Approximate values: calculated results with some random noise added.

The approximate HSE value of the change in the band offsets of Al0.25Ga0.75As relative to GaAs for N substituting for As at the Al0.25Ga0.75As/GaAs(001) heterointerface (1.56×10¹⁴ cm⁻²) is 0.04 eV.
The E(3+/1+) - E_VBM obtained with approximate HSE for the vacancy-In pair (V_O–In_Zn) in wurtzite ZnO (P63mc, #186) is 0.4 eV.
What does approximate r2SCAN (VASP, relaxed) give for the energy of segregation from the bulk of the As_Si point defect with 4 Ti, 2 Ge and 1 Si neighbours in amorphous Ti0.50(Si,Ge)0.50 at its contact with the Si0.5Ge0.5 substrate (site 2 of sample 21)? about -1.2 eV.
The approximate r2SCAN+rVV10 with HSE06 band edges result for the valence-band edge of PtSeTe above that of MoTe2 of a MoTe2/PtSeTe heterobilayer (remark: this method failed a lab check: barrier for holes) is 0.0 eV.
Approximate HSE E_bind for neutral pair from neutral constituents (positive = bound) for the Zn-Y pair (Zn_Al–Y_Al) in alpha-Al2O3: about 0.43 eV.
Within approximate HSE, the three-dimensional migration energy for Al-vacancy-assisted migration of Al-site Sn in zinc-blende AlAs (F-43m, #216, 2- charge state) comes to about 1.8 eV.
